Compound & Method & Remark & Barrier height for holes going from the film to the substrate [eV] \\
\hline
RbTmS$_{2}$ (0001) [R$\bar{3}$m]/BaTe$_{3}$ (100) [P$\bar{4}$2$_{1}$m] heterojunction & ML-r2SCAN+rVV10 with HSE06 band edges & 4f levels left out & 0.9 \\